## Li3TaTe4 [I-42m], nitrogen-for-tellurium substitution (N(Te))
ML-r2SCAN+rVV10 with HSE06 band edges results
remark: further charges may be stable
ε(0/-) − Ev: 0.35 eV

## Ac2HfO5 [Cc], Ac on O's site
ML-DD-RSH-CAM results
remark: further charges may be stable
ε(0/-) − Ev: 5.47 eV

## CuMnGaS3 [Cm], manganese monovacancy (V(Mn))
ML-r2SCAN with HSE06 band edges results
remark: further charges may be stable
ε(0/-) − Ev: 0.38 eV

## Y2O2(O2) [P2_1/c], oxygen-on-yttrium antisite defect (O(Y))
ML-HSE06 hybrid DFT results
remark: further charges may be stable
ε(0/-) − Ev: 1.59 eV

## La2ZnS4 [Pnma], sulfur-on-zinc antisite defect (S(Zn))
ML-r2SCAN with HSE06 band edges results
remark: further charges may be stable
ε(0/-) − Ev: 1.47 eV

## AgInSeS [I212121], Ag vacancy
ML-DD-RSH-CAM results
remark: further charges may be stable
ε(0/-) − Ev: 0.04 eV

## KNaZnO2 [C2/c], oxygen monovacancy (V(O))
ML-HSE06 hybrid DFT results
remark: further charges may be stable
ε(0/-) − Ev: 3.80 eV

## K6Ge2O7 [P2_1/c], germanium monovacancy (V(Ge))
ML-r2SCAN with HSE06 band edges results
remark: further charges may be stable
ε(0/-) − Ev: 3.00 eV